Q: What does ML-DFT-r2SCAN give for amorphous Al38Sr32Si30 oxide (remark: a learned potential made the glass)?
A: The estimated gap with tail states is 4.2 eV.

Q: What does an ML model of the study of a defect (r2SCAN, against HSE06's band edges) give for a substitutional cobalt impurity at the aluminum site in AlIn₇P₈ [No. 216] (remark: further charges may be stable)?
A: The defect's formation energy in mid-gap, under the growth that favours it is 1.4 eV.

Task: estimate the ML-r2SCAN+U result for a neutral vacancy on the strontium sublattice in V₆Ti₉Sr₅O₂₀ [No. 164] (Sr-rich growth conditions).
Answer: formation energy 2.5 eV

Task: estimate the ML-DFT-r2SCAN result for InAuAg₂La₄ [No. 166].
Answer: shear modulus 16 GPa